Output of a DFT surrogate for possibly hypothetical materials.

Compound & Symmetry & System & Functional & Remark & Result \\
\hline
ZrMo4O14 & P-1, triclinic & - & ML-HSE06 & - & estimated energy gap 3.43 eV \\
YCs3F6 & R-3c, rhombohedral & - & ML-r²SCAN & - & hole mass 12.0 m0 \\
Ta3Nb18In3Sn3Bi4 & P-6m2 & (20-21) surface & ML-GGA-PBEsol & - & surface energy 1.76 J/m2 \\
melt-quenched amorphous 30.1Al2O3·41.2HfO2·16.9Nb2O5·11.8SiO2 & - & - & ML-r2SCAN+rVV10 & a learned potential made the glass & Young's modulus of elasticity 122 GPa \\
CoAu2Te5 & P-3m1 & neutral Co vacancy, Co-rich & ML-r²SCAN & - & E_f 1.18 eV \\
Si2Ta5B9(100) surface & P4/mmm, tetragonal & - & ML-r²SCAN & - & surface energy 2.14 J/m2 \\
AgNiO3 & Cmmm, orthorhombic & - & ML-r²SCAN & - & shear elastic modulus 56 GPa \\
CuAu(101) on AlF3(10−10) (rhombohedral trifluoride structure) & - & - & ML-r2SCAN+rVV10 with HSE06 band edges & - & φBn 2.76 eV \\
Zn4In5Ge3As5O30 & R3, rhombohedral & - & ML-r²SCAN & - & electronic dielectric permittivity εel (r2SCAN meta-GGA) 3.92 \\
BaGa(LuO3)F2 & P-1, triclinic & - & ML-r²SCAN & - & shear elastic modulus 45.6 GPa \\
BaCaCuSi3 & Fmmm, orthorhombic & - & ML-GGA-PBEsol & - & electron-phonon resistivity at 300 K 65 μΩ cm \\
Cu2BeGeSeO3(010) surface & Pmn21, orthorhombic & - & ML-r²SCAN & - & VBM depth below vacuum 4.70 eV \\